Calculated results with some random noise added

An oxygen vacancy next to a hafnium vacancy in HZO (HfZrO4) [Pc] (an ordered alloy) was studied in approximate HSE06 (remark: the host may rearrange around v_Hf–v_O(0)), where its E(0/2−) - E_VBM equals 1.09 eV.
Within approximate HSE06, Mo on W's site next to interstitial H in 2H-WS2 [P63/mmc] is found to have an E(0/−) - E_VBM of 1.14 eV.
Oxygen-site nitrogen next to zirconium-site aluminum in monoclinic zirconia [P21/c] was studied in approximate HSE06 (remark: the host may rearrange around Al_Zr–N_O(0)), where its E(0/2−) - E_VBM equals 2.59 eV.
Within approximate HSE06, an oxygen vacancy next to hafnium-site scandium in hafnium oxide (HfO2) [Pca21] is found to have an E(+/0) - E_VBM of 3.96 eV.